Approximate values from a learned model:

1. lead zinc molybdenum nitride PbZnMo2N4 (P-3m1), (0001)-oriented surface: ML-r2SCAN specific surface energy 0.44 J/m²